Surrogate-model predictions for materials that may not exist (not first-principles results)

In(101) on Pd2Si(10−11) (Fe2P structure) by ML-r2SCAN+rVV10 (remark: this method failed a lab check) -> interfacial work of separation 1.91 J/m2
I₄K₃Tl (#139) by ML-r2SCAN+rVV10 -> effective mass of electrons 0.46 m0
HfRh3 on H-terminated diamond(110) by ML-r²SCAN -> interfacial energy σ 1.07 J/m2
(10-1) Au₁₇Ba₂Mg₁₄Ni₈ surface (#1) by ML-r²SCAN -> work function φ 3.53 eV